To the reader: each result here is what a machine-learned model estimates the named functional would give, not a calculation or measurement. Some random noise has been added.

The capture energy (drop in energy on adding one neutral interstitial to the neutral cluster) obtained with ML-estimated HSE for a vacancy decorated with two Ga on adjacent substitutional sites in diamond cubic Si (Fd-3m) with an extra ruthenium atom between lattice sites attached is 2.93 eV.
The ML-estimated r²SCAN result for the relaxed work of separation (cost per unit area of detaching the film, with the impurity on the more favourable face) of a layer of Pd (001) on a substrate of baddeleyite-type ZrO2 (-111) with carbon at a coverage of 3/4 ML sandwiched between them (remark: not checked against measurements) is 0.42 J/m2.
The short answer is that the ML-estimated r²SCAN best-site segregation energy for the zinc interstitial where La0.8Si0.2O1.6 meets Si (001) (remark: an idealized interface; a learned potential made the glass) is -0.52 eV.
For WSi-ended W5Si3 (110) coated with Al3Sc (111), with 13.4 atoms of chlorine per square nanometre at the boundary (remark: not checked against measurements), ML-estimated r²SCAN gives the interfacial work of separation (both surfaces relaxed, impurity retained by the one that binds it more strongly) as about 1.7 J/m2.
For the interfacial work of separation for Ta-ended TaB2 (0001) covered first with oxygen at an areal density of 9.1 nm^-2 and then with Sn (100) (remark: this method has passed no lab check, and failed one on pairs that react), the ML-estimated r2SCAN+rVV10 value is 0.6 J/m2.
We consider an extra lithium atom between lattice sites at the junction of CrGe and Si (111) (remark: an idealized interface), for which the ML-estimated r²SCAN segregation energy per dopant atom is about -0.1 eV.
The ML-estimated r²SCAN number for the relaxed separation work of CuAu (101) on V2C (110) with phosphorus at a dose of 1.0e15 cm^-2 where the two meet (remark: not checked against measurements) is about 1.03 J/m2.
Note on a complex of the Zn interstitial and a Fe atom occupying a La lattice site in hexagonal La2O3 (P-3m1, No. 164): association energy (positive if bound) for neutral defects with ML-estimated HSE is about 2.9 eV.
We consider the (Zn_{In}–Cᵢ) defect complex in bixbyite In₂O₃, for which the ML-estimated HSE binding energy (positive if they attract) (between neutral defects) is 1.9 eV.
For a system consisting of one manganese atom in an interstitial position at the Si (110) face beneath a layer of Ir (remark: an idealized interface), the ML-estimated r²SCAN interface segregation energy (referenced to the dopant inside the semiconductor, negative if the best interface site attracts it) is about -2.3 eV.
Next is the Ag (111)/PdCoO2 (01-12) interface after the addition of 4.6 sulfur atoms per square nanometre (remark: not checked against measurements), where ML-estimated r²SCAN puts the work of separation (relaxed, with the impurity staying on whichever surface gives the lower energy) at 0.6 J/m2.
This section concerns boron on the Si sublattice placed at the Hf5Ge3-on-Si (110) interface (remark: an idealized interface), whose best-site segregation energy in ML-estimated r²SCAN is -1.6 eV.
When interstitial H next to interstitial Ti in hexagonal La2O3 (P-3m1) is treated with ML-estimated HSE, the binding energy Eb (> 0 is attractive) for neutral pair from neutral constituents is 2.11 eV.
ML-estimated HSE E_bind (neutral pair from neutral constituents, positive = bound) for Mg on Ge's site next to Se on Ge's site in zinc-blende SiGe (F-43m, an ordered alloy): about 1.77 eV.
ML-estimated r2SCAN+rVV10 | Au (001) bonded to Ni2B (112) with hydrogen at a coverage of 0.40 ML in between (remark: this method has passed no lab check, and failed one on pairs that react) | interfacial work of separation | 2.4 J/m2
